# Properties predicted by machine learning for possibly hypothetical materials

With ML-r²SCAN, we obtain for tetragonal Hf3Sn in I-4 an elastic stiffness C12 of 88 GPa.
With ML-r²SCAN, we obtain for orthorhombic ScTa2NbB4 in Pmm2 an ε_2^inter(1.5 eV) of 21.
With ML-r²SCAN, we obtain for monoclinic Rb2SrCd2Se4 in C2/m a r²SCAN energy gap without spin-orbit interaction of 1.9 eV.
Calculations on orthorhombic YZrSn in Pnma with ML-r²SCAN yield an ε_2^inter(5 eV) of 8.3.
Calculations on trigonal Rb9Lu2Tl3Zn2Te6O29 in P-3m1 with ML-r2SCAN+SOC yield a conduction-band spin-splitting coefficient α of 0.000 eV Å.
Calculations on orthorhombic Sn2RuS3O15 in Pnma with ML-r²SCAN yield a m*_DOS,h of 14 m_e.
Calculations on tetragonal La5Pd4Ca in P4/mmm with ML-r²SCAN yield a K/μ of 3.6.
With ML-r2SCAN+U+rVV10 shifted to the HSE06 gap, we obtain for NaB2F8 in P-1 a direct absorption edge (α = 1 μm⁻¹) of 3.5 eV.
Calculations on trigonal MgHfTeO6 in P-31c with ML-r2SCAN+SOC yield a spin-splitting coefficient α_VB of 0.000 eV Å.
Calculations on trigonal Sr13La3ZnInIr24Au2 in P3m1 with ML-r²SCAN yield an ε_2^inter(1.25 eV) of 28.
With ML-r²SCAN, we obtain for tetragonal La2PtAuSn6 in P4mm a Θ_D of 190 K.
Calculations on monoclinic BaPd3RuF11 in P21 with ML-r²SCAN yield an E-modulus of 42 GPa.
With ML-r²SCAN, we obtain for monoclinic CrRh2Te4 in C2/m an elastic stiffness C11 of 103 GPa.
With ML-r²SCAN, we obtain for Ca2YMn3VSn2 in P4/nmm an absorptive part ε_2 of the interband dielectric function averaged from 800 to 2500 nm of 20.
Calculations on Rb3NbHg6RhO9 in P-1 with ML-r²SCAN yield a magnetic moment of 0.00 μ_B/atom.
With ML-r²SCAN, we obtain for RuNi4Ir in Cmmm a N(E_F) of 1.1 per eV per atom.